Surrogate-model predictions

We ran ML-HSE06 on I on O's site next to Si on Hf's site in m-HfO2 and found that its binding energy of the complex formed via I_O(+4) + Si_Hf(+1) → I_O–Si_Hf(+5) is 2.51 eV.

When a complex of In at a Zn site and Ti in place of one Zn atom in zinc-blende ZnS is calculated with estimated HSE06, the charge-conserving binding energy for In_Zn(0) + Ti_Zn(0) → In_Zn–Ti_Zn(0) is 0.38 eV.

We ran estimated HSE06 on As on C's site next to interstitial O in C [Fd-3m] and found that its charge-conserving binding energy for As_C(+1) + O_i(0) → As_C–O_i(+1) is -0.16 eV.

We ran surrogate HSE06 on the P_Ga-V_N complex in wurtzite GaN [P63mc] (remark: shallow levels aren't counted) and found that its transition level above valence band (+2/+1) is 1.67 eV.

We ran ML-estimated HSE06 on a complex of C substituting for O and a single C atom replacing O at nearest-neighbour separation in cubic Sc2O3 (remark: shallow levels aren't counted) and found that its +8/+6 ionization level above the VBM is 0.65 eV.

We ran estimated HSE06 on Ge at a Ti site beside substitutional Ca on the Ti sublattice in rutile TiO2 [P42/mnm] and found that its stabilization energy of the pair in Ca_Ti(0) + Ge_Ti(0) → Ca_Ti–Ge_Ti(0) is 0.23 eV.

We ran ML-HSE06 on the first-neighbour pair formed by Nb at a site normally held by Sn and a single Mg atom replacing Sn in rutile SnO2 (remark: shallow levels aren't counted) and found that its thermodynamic charge transition level (0/-1) from the valence band is 0.82 eV.

We ran ML-HSE06 on barium at a boron site paired with a H_i interstitial in c-BN and found that its binding energy with pair and constituents neutral is 4.65 eV.